Estimates, from a fitted model

# ML-estimated fundamental gap [electronvolts]; ML-estimated zero-frequency dielectric constant
CaCl3, 4.53 5.7
cesium dysprosium titanium oxide (Cs2Dy2Ti3O10), 3.45 42
NaNbSe1.84P0.16O7, 3.57 23
lithium antimonide (LiSb3), 0.56 26
Br3Sc, 3.95 7.3
CaZn3Ge4O12, 4.42 15
Rb2PtBr6, 1.81 6.5
Ba2InSbO6, 3.08 18
Sb1.99Y0.01Te3, 0.25 210
Na3TeHO4, 4.13 7.5
titanium iron chloride (Ti0.7Fe0.3Cl2), 2.16 6.8
Ca1.8Sr0.2SiS4, 3.64 9
Ba4GeSb4, 0.62 17
barium tantalum aluminum selenide (Ba3Ta2Al2.7Se6.3), 1.54 14
Cs2MnSe2O6, 4.10 8
PbSF, 2.10 43
Ge0.1W0.9Se2, 1.43 13
cesium rubidium tin iodide (Cs0.96Rb0.04SnI3), 1.32 28
Ba2Li3Ho6Ag13Te19, 1.05 16
KCrTe2, 0.81 12
Ge0.2Ti0.8Se2, 0.25 32
WSI, 1.31 10
rubidium strontium palladium selenide (Rb2SrPd2Se11), 1.31 12
Nb1.07S1.8O0.2, 0.28 20